These calculated values have been blurred a little, so none is exact

compound  space group  case  method  remark  result
4H-silicon carbide  -  complex formed by Sc substituting for Si and Be substituting for Si (ScSi–BeSi)  approximate HSE06  Be_Si–Sc_Si can rearrange into a lower defect  (1-/2-) double acceptor level below the conduction band 1.5 eV
cubic Y2O3  Ia-3  Ge on Y's site next to Hf on Y's site  approximate HSE06  -  (1-/2-) double acceptor level below the conduction band 0.39 eV
baddeleyite-type hafnium dioxide  -  complex formed by a missing O atom and N substituting for O (VO–NO)  approximate HSE06  -  (4+/3+) transition level below the conduction band 5.45 eV
wurtzite aluminum nitride  P6_3mc  complex formed by Zr substituting for Al and Hf substituting for Al (ZrAl–HfAl)  approximate HSE06  -  (0/1-) acceptor level below the conduction band 0.6 eV
hexagonal lanthanum(III) oxide  -  complex formed by a missing O atom and Zr substituting for La (VO–ZrLa)  approximate HSE06  -  (3+/2+) triple donor level below the conduction band 1.55 eV
2H-tungsten disulphide  P6_3/mmc  complex formed by a missing W atom and Cl substituting for S (VW–ClS)  approximate HSE06  -  (0/1-) acceptor level below the conduction band 0.75 eV
wurtzite gallium(III) nitride  P6_3mc  complex formed by Be in an interstitial position and P substituting for N (Be_i–P_N)  approximate HSE06  the host may rearrange around P_N–Be_i(0)  (2+/0) transition level below the conduction band -0.21 eV
cubic indium sesquioxide  -  complex formed by Ti substituting for In and C substituting for O (TiIn–CO)  approximate HSE06  C_O–Ti_In(+7) has rearranged away from the named sites; the host may rearrange around C_O–Ti_In(+7); C_O–Ti_In(+7) may not be converged; the host may rearrange around C_O–Ti_In(+5); C_O–Ti_In(+5) may not be converged  (7+/5+) transition level below the conduction band 1.24 eV
HZO  Pc  complex formed by H in an interstitial position and Ga substituting for Hf (H_i–Ga_Hf), ordered alloy  approximate HSE06  -  (0/2-) transition level below the conduction band 1.35 eV
alpha-stannous oxide  -  Ga substituting for Sn (GaSn)  approximate HSE06  -  (1+/0) donor level below the conduction band 0.07 eV
β-Ga2O3  C2/m  F on O's site next to a vacancy of Ga  approximate HSE06  -  (1+/0) donor level below the conduction band 3.47 eV
alpha-aluminium oxide  -  complex formed by a missing O atom and Ca substituting for Al (VO–CaAl)  approximate HSE06  -  (2+/1+) double donor level below the conduction band 7.14 eV
m-zirconium oxide  -  complex formed by a missing O atom and Sc substituting for Zr (VO–ScZr)  approximate HSE06  -  (0/1-) acceptor level below the conduction band 0.85 eV
beta-silicon nitride  -  missing N atom (VN)  approximate HSE06  -  (2-/3-) triple acceptor level below the conduction band 0.2 eV